# A fitted model's guesses (not simulated directly)

IrCu₂Zn [P4/mmm, tetragonal] by ML-r2SCAN meta-GGA → B_0 193 GPa
MnCr₂RuO₈ [Cmmm, orthorhombic] by ML-r2SCAN+U → B_0 231 GPa